Estimates, from a fitted model

ML-estimated volume modulus [GPa]
BaTiN2 = 104
V3P = 204
Sn2TeSe = 38.6
GdIO (space group P4/nmm) = 37.8
Cu2SiO4 = 96
Ce2Fe2SiGe = 78
Hf2GaS3 = 104
Ba5Ge4S13 = 34.2
SrNdO3 = 107
Ta15Ga11Te7Os2 = 88
Mn3.23Sn0.77 = 80
K4Sn2Pt7 = 82
MnOAu2 = 110
La4MgNi = 37.2
CrCdBiO4 (space group Fd-3m, #227) = 123
Cd(ClO3)2 = 21.0
HfAu = 158
NdFeAsO0.92F0.08 = 96
Pb(YbO3)2 = 151
ErCrMoW2Se9 = 64
KCdHg2F7 = 59
GeMnRu (space group P-62m, #189) = 145
Mo0.9V0.1N0.98 = 351
Sc0.36Zr0.3F3.64 (space group Pm-3m, #221) = 22.5